# ML estimates for possibly hypothetical materials (not calculations)

* face-centered cubic Al (111) grown on rhombohedral Ti5Al2C3 (0001): ML-r²SCAN+rVV10 (remark: this method failed a lab check) interface separation energy 3.74 J/m2
* TiO2 (110) [P4_2/mnm] grown on orthorhombic NiGe (011): ML-r²SCAN+rVV10 (remark: this method failed a lab check) interface separation energy 0.85 J/m2
* orthorhombic Ir2Si (001) grown on hexagonal AlN (11-20): ML-r²SCAN+rVV10 (remark: this method failed a lab check) interface separation energy 2.41 J/m2
* rhombohedral MgB9N (0001) grown on cubic InAs (100): ML-r²SCAN+rVV10 (remark: this method failed a lab check) interface separation energy 1.77 J/m2
* trigonal La2O3 (0001) grown on cubic CdS (111)A: ML-r²SCAN+rVV10 (remark: this method failed a lab check) interface separation energy 0.83 J/m2
* hexagonal Ti (0001) grown on SiO2 (100) [P4_12_12]: ML-r²SCAN+rVV10 (remark: this method failed a lab check) interface separation energy 3.66 J/m2
* rutile-type RuO2 (110) grown on tetragonal Pd4Se (100): ML-r²SCAN+rVV10 (remark: this method failed a lab check) interface separation energy 1.88 J/m2
* face-centered cubic Pd (100) grown on cubic Tl2PtCl6 (100): ML-r²SCAN+rVV10 (remark: this method failed a lab check) interface separation energy 0.85 J/m2